{"formula": "Nb2Ru2Ga intermetallic", "sg": "Immm", "case": "(001) face", "xc": "ML-DFT (r2SCAN)", "surface energy [J/m2]": 2.22}
{"formula": "zirconium titanium nitride Zr3Ti9N4", "sg": "Pnnm", "case": "(101) face", "xc": "ML-DFT (r2SCAN)", "work function [eV]": 3.47}
{"formula": "Ba3SrNCl5", "sg": "C2/m", "xc": "ML-r2SCAN+rVV10", "electron effective mass [m_e]": 0.73}
{"formula": "BaGe2O5", "sg": "P2_1/c", "case": "neutral Ge vacancy defect (VGe), Ge-rich chemical potentials", "xc": "ML-DFT (r2SCAN)", "formation energy [eV]": 8.08}
{"formula": "Ba3SnGe28Se8S24", "sg": "R3m", "xc": "ML-r2SCAN+rVV10", "mean linear thermal expansion at 300 K [ppm/K]": 12.1}
{"formula": "LiTi4CoCu4O9", "sg": "I-4", "case": "neutral O vacancy defect (VO), O-rich chemical potentials", "xc": "ML-DFT (r2SCAN)", "formation energy [eV]": 4.86}
{"formula": "SrAl4O7", "sg": "C2/c", "case": "Li on Sr's site", "xc": "an ML model of the study of a defect (r2SCAN, against HSE06's band edges, with one trapped carrier's self-interaction removed)", "remark": "further charges may be stable", "defect's formation energy in mid-gap, under the growth that favours it [eV]": 1.55}
{"formula": "indium ruthenium oxide InRuO4", "sg": "P-42_1m", "xc": "ML-DFT (r2SCAN)", "estimated band gap [eV]": 0.37}
{"formula": "(10-12)-oriented Zr10N3Sb3 surface", "sg": "P-62m", "xc": "ML-DFT (r2SCAN)", "surface energy [J/m2]": 1.38}
{"formula": "In0.5625Al0.0625Ga0.375As/In0.625Al0.375As0.25P0.75 heterostructure on InP(001)", "xc": "ML-HSE06 + SOC", "remark": "this method failed a lab check", "hole barrier from the first layer into the second [eV]": 0.40}
{"formula": "holmium silver telluride HoAgTe2", "sg": "P-42_1m", "xc": "ML-r2SCAN+rVV10", "hole mass [m_e]": 0.42}
{"formula": "Al–La–Hf–O–N glass (16.5 at.% Al, 12.5 at.% La, 11.3 at.% Hf, 46.5 at.% O and 13.1 at.% N)", "xc": "ML-r2SCAN+rVV10", "remark": "a learned potential made the glass", "formation energy [eV/atom]": -3.07}